Estimates, from a fitted model

# ML-estimated band gap [electron volts]; ML-estimated rigidity modulus [GPa]; ML-estimated Debye characteristic temperature [K]; ML-estimated thermal conductivity [W/(cm K)]
FMoNa3S4, 2.77, 11.9, 247, 0.0124
Fe0.75Ru0.25S1.9, 0.93, 122, 592, 0.096
FeSnC2O3, 2.47, 19.6, 282, 0.0267
CsNdZnS3, 3.23, 18.3, 216, 0.0101
GeTe3As, 0.64, 15.9, 182, 0.0082
HoClW0.2S0.8O4, 3.91, 24.9, 297, 0.0230
CsScMo0.4Cr1.6O8, 2.39, 16.9, 275, 0.0220
AgAl0.94Ga0.06Te2, 2.15, 17.0, 186, 0.0107
Yb2Ti5O13, 3.44, 78, 530, 0.0301
Eu2Ge2O7, 3.47, 51, 386, 0.0437
BeFe2Ag4GeSe8, 1.01, 17.0, 196, 0.0056
Al0.8Ga0.2N, 5.32, 124, 846, 0.273
In1.3Sn0.7O3, 2.84, 56, 383, 0.0395
La3GeAgTe7, 1.13, 22.6, 190, 0.0065
SrAg2SiSe4, 1.60, 15.9, 183, 0.00499
Ag3SBr0.25Cl0.75, 1.26, 10.3, 144, 0.00264
CsMg4In5Se12, 2.20, 14.4, 185, 0.0125
Al0.9Ga0.1P0.9Sb0.1, 2.00, 45.1, 466, 0.134
Ag0.75Li0.25Zn2InSe4, 1.78, 20.2, 223, 0.0136
Ba3LuGa3O9, 4.65, 46.0, 350, 0.0219
Hf(SeO4)2, 4.72, 36.6, 343, 0.0334
CoPS0.75Se0.25, 0.44, 117, 569, 0.132
SrP10, 1.45, 21.7, 320, 0.0301
La3FeNiS7 (P6_3, hexagonal), 1.04, 29.2, 271, 0.0122